Approximate values: calculated results with some random noise added.

The approximate r2SCAN (VASP, on a learned potential's structure, cutoff ev: 450, mesh ang: 32) result for the segregation energy normalised per defect of the Σ9(221) Cu GB co-doped with C at interstitial position 1 and O replacing the Cu atom with the large local volume is -0.9 eV.
[approximate HSE06 (Ansatz, on a learned potential's structure, mesh ang: 24)] The segregation energy normalised per defect for a Σ9(114) grain boundary in W (structure 2) with Cl at both interstitial site 2 and the spacious substitutional site is about -3.50 eV.
[approximate r2SCAN (Ansatz, on a learned potential's structure, cutoff ev: 500, grain ang: 22, mesh ang: 48, relaxed ang: 10)] The segregation energy normalised per defect for the Ru (10$\bar{1}$1) GB with interstitial C (site 3, 2× supercell) is about -0.4 eV.
For a system consisting of a Σ11(113) grain boundary in Mo with C in hole 1 and S in hole 3 and its roomy atom taken out, the approximate r2SCAN (Ansatz, on a learned potential's structure, coarse mesh) segregation energy normalised per defect is -1.4 eV.
The value we adopt for the approximate r2SCAN (Ansatz, on a learned potential's structure, coarse mesh) segregation energy normalised per defect of a (10$\bar{1}$1) grain boundary in Ru with O at interstitial sites 1 and 2 is -1.8 eV.
The approximate r2SCAN result for the segregation energy normalised per defect of a (11-22) grain boundary in Ru with C in hole 2 and C in hole 3 is -0.79 eV.
Question: For Mo Σ3(111) with S_i at each of GB sites 1 and 3, what is the segregation energy normalised per defect in approximate HSE06 (Ansatz, on a learned potential's structure, coarse mesh)? Answer: -2.26 eV.
Our approximate r2SCAN (Ansatz, relaxing) estimate of the segregation energy normalised per defect for a Σ3(111) grain boundary in Co with C for its tight atom, in a 4-fold cell is 1.05 eV.
Approximate r2SCAN segregation energy normalised per defect for the Mo Σ3(112) GB with interstitial N at site 1: -1.7 eV.
The table lists the approximate r2SCAN (VASP, on a learned potential's structure, cutoff ev: 450, mesh ang: 32, semicore: True) segregation energy normalised per defect for a Σ13(134) GB in W containing an interstitial H impurity in cavity 2 as -0.92 eV.
If you need the segregation energy normalised per defect for the Mo Σ5(210) grain boundary with S at interstitial site 2, approximate LDA (Quantum ESPRESSO, on a learned potential's structure, mesh ang: 31) gives about -2.55 eV.
The table lists the approximate r2SCAN segregation energy normalised per defect for a Σ11(113) grain boundary in Ir with Si in hole 1 and H for its tight atom as about -0.42 eV.
The segregation energy normalised per defect that approximate LDA (VASP, on a learned potential's structure) assigns to a (20$\bar{2}$1) grain boundary in Ru with O at interstitial sites 1 and 3 is -1.55 eV.
Approximate r2SCAN (Ansatz, on a learned potential's structure, grain ang: 14, mesh ang: 32) puts the segregation energy normalised per defect for a Σ13(320) grain boundary in Mo with vacancies at both the loose site and the tight site at about -2.2 eV.
The approximate r2SCAN segregation energy normalised per defect for the Ir Σ5(210) grain boundary with P at interstitial site 1 is -2.6 eV.
